Estimates, from a fitted model

# ML-estimated band gap energy [eV]
Ho₆SeO₁₂ | 4.01
TeIN | 1.74
BaZnGe₀.₉₆Si₀.₀₄Se₄ | 2.55
Ti₀.₄₂Zr₀.₅₈O₂ | 3.64
Sb₃Cu₃HgSe₆I₅ | 1.22
Bi₀.₈₉Dy₀.₁₁VO₄ | 2.66
Ba₂FeAg₂Se₂O₂ [I4/mmm, tetragonal] | 1.32
SnZnSrO₄ | 3.75
Ba₂CsGeO₄Cl | 5.09
Ga₃Se₄ | 2.15
Li3Ca0.96Sr0.04MnN3 | 1.20
Ca0.15Sr2.85BiNb3O12 | 3.51
AgYbSO | 2.15
Nb₃V₀.₇Sn₀.₃Se₆ [P6₃22, hexagonal] | 0.13
Ag3SBr0.55I0.45 | 1.03
PdAlCl₄ [P4̄2c, tetragonal] | 2.65